1. C18H12CrN3O2 in P-1: ML-r2SCAN+rVV10 G 6.1 GPa
2. W(110) coating on SnO2(110) (rutile type): ML-r2SCAN+rVV10 with HSE06 band edges n-SBH -0.35 eV
3. film of crystalline GaLu on a-ZrO2, with 4.5 O/nm² at the interface: ML-r²SCAN (remark: a learned potential made the glass; this method failed a lab check) effective work function 3.48 eV
4. Ca4MnBe9Zn3Se15 in P1, triclinic: ML-HSE estimated energy band gap 2.79 eV
5. SrAg2V2O7 in Cmcm, orthorhombic: ML-r²SCAN hole effective mass m_h* 2.78 m_e
6. V(110) on BaO(001) (rock salt structure): ML-r2SCAN+rVV10 with HSE06 band edges n-SBH -0.12 eV
7. CsBH4 in P42/nmc, tetragonal, H interstitial: ML-r2SCAN with HSE06 band edges (remark: further charges may be stable) charge-state transition level (0/+1) referenced to the VBM 4.06 eV
8. YScO3 in Ibca, orthorhombic, Mg dopant on an Y site: ML-r2SCAN with HSE06 band edges (remark: further charges may be stable) acceptor ionization energy (−1/0) 1.15 eV
9. SrLa2WO7 in P21/c, monoclinic: ML-r2SCAN+rVV10 bulk elastic modulus 121 GPa
10. Ca8Zn2Se5O5 in R3m, rhombohedral: ML-r2SCAN, quasi-harmonic to first order r2SCAN-calculated average linear thermal expansivity at room temperature 12.9 10⁻⁶/K
11. Ba3SrLu2Ta2O12 in P42/mcm: ML-r²SCAN (remark: without LO-TO splitting) ω_max(Γ) 845 cm^-1
12. La5Co2Pt in I4/mcm, tetragonal: ML-r²SCAN E_f -0.29 eV atom⁻¹
13. a-Er0.6Hf0.4O1.46N0.16/4H-SiC heterojunction: ML-r2SCAN with hybrid band edges (remark: a learned potential made the glass; this method failed a lab check; 4f levels left out) conduction band offset (CBO, the insulator relative to the semiconductor) 0.30 eV
14. K3Tl9ICl3O20 in Cmcm, orthorhombic, Sr dopant on a K site: ML-r2SCAN with HSE06 band edges (remark: further charges may be stable) acceptor ionization energy (−1/0) 2.24 eV
15. SrTe3O8 in P42/m, tetragonal, Br dopant on an O site, growth conditions most conducive to defect formation: ML-r2SCAN with HSE06 band edges (remark: further charges may be stable) defect formation energy with E_F halfway between the VBM and CBM 2.35 eV
16. Sm9Ta3B4O27 in R3, rhombohedral: ML-HSE optical permittivity ε_opt 3.80